Learned estimates of DFT results

ML-r²SCAN run on GeMn₄Ni₄Sn₃ [P1̄] finished: interband contribution to ε2 at 1.25 eV = 23.1
ML-r²SCAN run on Ag₂PTi₁₄W₈Y₇ [P4₂/n] finished: interband contribution to ε2 at 1.25 eV = 31.7
ML-r²SCAN run on Pd8AuCa2 [Immm] finished: interband contribution to ε2 at 1.25 eV = 30.0
ML-r²SCAN run on Ir₂Ta₃V₃ [Pmm2] finished: interband contribution to ε2 at 1.25 eV = 48.5